# Values estimated by a neural network for real and hypothetical materials (not first-principles results)

We ran ML-r2SCAN+rVV10 on AgCu<sub>3</sub>S<sub>2</sub> (R-3m) and found that its bulk modulus is 42 GPa.
We ran ML-r²SCAN on Cu₂LuSiTe₄ (No. 121) and found that its high-frequency dielectric constant ε<sub>∞</sub> (r2SCAN) is 11.
We ran ML-r²SCAN on Zn<sub>2</sub>PaNpO<sub>8</sub> (Cmmm) and found that its hole effective mass is 1.9 m0.
We ran ML-r2SCAN+rVV10 on R-3c NdAlO3(11-20) on Fm-3m KBr(110) (remark: this method failed a lab check) and found that its W<sub>sep</sub> is 0.5 J/m^2.